CrNi6Pd [P4/mmm], (110) surface | an ML model of the study of adsorption in HSE06 (starting from r2SCAN's structures) | HSE06 ΔE_ads(H): -0.8 eV
rhombohedral Ti2Ta2AlC3 [R-3m], (10-14)-oriented surface | ML-RPBE | RPBE-calculated chlorine adsorption energy ΔE_Cl*: -2.0 eV
La2GeAl3 [Imm2], (112) surface | ML-RPBE | RPBE-calculated nitrogen adsorption energy ΔE_N*: -1.2 eV
Pd2MoHg [P4/nmm], (102) surface | an ML model of the study of adsorption in HSE06 (starting from r2SCAN's structures) | adsorption energy E_ads of CO calculated with the HSE06 hybrid functional: -1.6 eV
monoclinic Sc2MoO4(TeO3)2 [C2/c], (100)-oriented surface | ML-RPBE | RPBE-calculated hydrogen adsorption energy ΔE_H*: 0.2 eV
monoclinic PbGeS4 [P2/c], (11-1)-oriented surface | an ML model of the study of adsorption in HSE06+D4 (starting from r2SCAN's structures) | HSE06+D4 adsorption energy of hydrogen: 0.0 eV
Nb4Si5Te18 [F-43m], (110) surface | ML-RPBE | ΔE_OH* (RPBE): -0.4 eV
orthorhombic BaLaZnTe3 [Pnma], (101)-oriented surface | ML-RPBE | RPBE-calculated hydrogen adsorption energy ΔE_H*: -0.4 eV
cubic Sc3Fe8Si5 [Pm-3m], (110)-oriented surface | ML-RPBE | RPBE-calculated hydrogen adsorption energy ΔE_H*: -1.0 eV
LaOsAs [Pnma], (101) surface | an ML model of the study of adsorption in HSE06+D4 (starting from r2SCAN's structures) | HSE06+D4 adsorption energy of hydrogen: -1.0 eV
tetragonal Pd4Cu5Al [P4/mmm], (001)-oriented surface | an ML model of the study of adsorption in HSE06 (starting from r2SCAN's structures) | adsorption energy E_ads of CO calculated with the HSE06 hybrid functional: -1.2 eV
hexagonal Sc2Cu2Zn [P6_3], (0001)-oriented surface | an ML model of the study of adsorption in HSE06+D4 (starting from r2SCAN's structures) | HSE06+D4 adsorption energy of hydrogen: -1.0 eV
tetragonal CaZr4P5 [I4/m], (100)-oriented surface | ML-RPBE | RPBE-calculated nitrogen adsorption energy ΔE_N*: 0.2 eV
hexagonal NbPt2Ni [P-6], (10-10)-oriented surface | an ML model of the study of adsorption in HSE06 (starting from r2SCAN's structures) | HSE06 ΔE_ads(S): -2.3 eV
monoclinic Ti6SbN3 [P2_1/m], (10-2)-oriented surface | ML-r²SCAN | E_ad of F using r²SCAN: -2.9 eV
orthorhombic Al2GaNi2Pt [Pnma], (011)-oriented surface | ML-RPBE | ΔE_CO* (RPBE): -1.1 eV